Surrogate-model predictions

polar orthorhombic HfO2, 1NN complex of Br on the O sublattice with Y on the Hf sublattice / estimated HSE06 / binding energy (positive if they attract) (between neutral defects) 5.19 eV
sapphire (Al2O3), nearest-neighbor pair of a Fe_i interstitial and W at an Al site / ML-HSE06 (remark: shallow levels aren't counted) / location of ε(+1/0) above the valence band edge 5.14 eV